| formula | symmetry | system | theory | result |
|---|---|---|---|---|
| V₄Mg₂SiGeS₈ | I4̄2m | temperature: 300 | ML-r²SCAN | lattice contribution to the thermal conductivity at room temperature (directional average, single isotope per element, r2SCAN + BTE) 6 W/(m K) |
| K8CaMgBr12 | P21/c | at 300 K | ML-r2SCAN+U+rVV10 | isotopically pure lattice thermal conductivity 0.5 W/(m K) |
| ordered Cd₀.₂₅Zn₀.₇₅Se | I4̄2m | for T = 300 K | ML-r2SCAN+rVV10 | isotopically pure lattice thermal conductivity 8 W/(m K) |
| AlGe2Si2P | P3m1 | temperature: 300 | ML-r²SCAN | lattice contribution to the thermal conductivity at room temperature (directional average, single isotope per element, r2SCAN + BTE) 91 W/(m K) |
| NiS₂O₆F₂ | P3̄ | for T = 300 K | ML-r2SCAN+rVV10 | isotopically pure lattice thermal conductivity 2.6 W/(m K) |
| TiCsAgO₄ | C2/m | for T = 300 K | ML-r²SCAN | isotopically pure lattice thermal conductivity 2.0 W/(m K) |
| InCa₂RbO₄ | R3̄m | temperature: 300 | ML-r²SCAN | lattice contribution to the thermal conductivity at room temperature (directional average, single isotope per element, r2SCAN + BTE) 8 W/(m K) |
| Lu₃La₂As₅O₂₀ | P1̄ | for T = 300 K | ML-r²SCAN | isotopically pure lattice thermal conductivity 1.9 W/(m K) |
| Cr₂YLiO₈ | I4̄m2 | for T = 300 K | ML-r²SCAN | isotopically pure lattice thermal conductivity 1.9 W/(m K) |
| InCdAgSe₃ | I4̄2d | for T = 300 K | ML-r2SCAN+rVV10 | isotopically pure lattice thermal conductivity 0.7 W/(m K) |
| CdSO₃ | P2₁/c | - | ML-r²SCAN | lattice contribution to the thermal conductivity at room temperature (directional average, single isotope per element, r2SCAN + BTE) 1.5 W/(m K) |
| PdK₂Br₄F₂ | C2/m | for T = 300 K | ML-r2SCAN+rVV10 | isotopically pure lattice thermal conductivity 0.8 W/(m K) |